Formula, Symmetry, Theory, Estimated band gap [eV]
Ta3Ga3TeSe10, P21/m, ML-hybrid DFT (HSE06), 0.10
CaO18Pt3Sr2Ti6, R3, ML-PBE0, 3.14
Sr2SnGeO4, P2/m, ML-hybrid DFT (HSE06), 1.50
yttrium phosphide (YP), P3m1, ML-hybrid DFT (HSE06), 0.04
potassium chromium fluoride (K2CrF6), Fm-3m, ML-hybrid DFT (HSE06), 3.21
Zr2ON2, C2/c, ML-hybrid DFT (HSE06), 2.82
K4La4Ag4Br5Cl15, P3, ML-HSEsol, 4.49
yttrium beryllium oxide (Y2BeO4), Pnma, ML-hybrid DFT (HSE06), 5.77
Sr6P3HBr2, P-3m1, ML-hybrid DFT (HSE06), 2.36
gadolinium aluminum chloride (GdAl3Cl12), P3112, ML-hybrid DFT (HSE06), 5.35
nickel gold zinc telluride (Ni7AuZn6Te), P4mm, ML-hybrid DFT (HSE06), 0.00
Al2Na4Nb4O25Ti5, P1, ML-HSEsol, 4.04
BBe2F2O3Rb, R32, ML-GW (G0W0@r²SCAN), 10.12
Cr2Ir2SnS, I-42d, ML-hybrid DFT (HSE06), 0.00
magnesium cobalt rhodium sulfide (Mg8Co3RhS12), P1, ML-HSEsol, 1.95
TlNiNpSe3, Cmcm, ML-hybrid DFT (HSE06), 0.13
Ga3P3Ra8Sc4Se6, P2/m, ML-hybrid DFT (HSE06), 0.00
Ag2BaGeS3Se, P-1, ML-G0W0 with spin-orbit coupling, 1.84
Be4MgSe2Te3, P3m1, ML-hybrid DFT (HSE06), 2.56
potassium sodium indium oxide (K2Na3InO4), Pmm2, ML-hybrid DFT (HSE06), 3.36
lithium magnesium copper hydride (Li6Mg6CuH19), P-1, ML-hybrid DFT (HSE06), 3.68
CLa14O7Sb8, P4bm, ML-hybrid DFT (HSE06), 0.06
In2Ga3O6N, P3m1, ML-hybrid DFT (HSE06), 2.47
CuCd2LaSe4, I-4, ML-hybrid DFT (HSE06), 1.61